Estimated by a model fitted to DFT

hexagonal MoS2(0001) on tetragonal Ba2HfS4(110); surrogate r2SCAN+rVV10; ideal work of separation (W_sep) 0.2 J/m^2
monoclinic NbAs2(20-1) on monoclinic ZrO2(11-1); surrogate r2SCAN+rVV10 (remark: this method failed a lab check: work of separation); ideal work of separation (W_sep) 0.9 J/m^2